These calculated values have been blurred a little, so none is exact.

The value we adopt for the approximate DFT-r2SCAN upper bound on the migration barrier (in all three dimensions) of indium interstitial migration in polar orthorhombic HfO<sub>2</sub> (+3 charge state) (remark: r2SCAN's barrier changed by +0.53 eV from the smaller supercell to the larger, so it may not be converged in the cell's size) is about 2.64 eV.
The entry for boron interstitial migration in rhombohedral LiTaO<sub>3</sub> (+3 charge state) records the approximate DFT-r2SCAN upper bound on the migration barrier (in all three dimensions) as about 1.39 eV.
Next is molybdenum interstitial migration in wurtzite AlN (+2 charge state, unpaired electrons: 2), where approximate DFT-r2SCAN puts the upper bound on the migration barrier (in all three dimensions) at 2.96 eV.
With exchange and correlation described by approximate DFT-r2SCAN, the upper bound on the migration barrier (in all three dimensions) for potassium interstitial migration in monoclinic ZrO<sub>2</sub> (+1 charge state) is 2.04 eV.
